Surrogate-model predictions

formula  method  work of separation [J/m²]
YCu₅ (0001)/BaAg₅ (0001) junction  surrogate r²SCAN+rVV10  2.52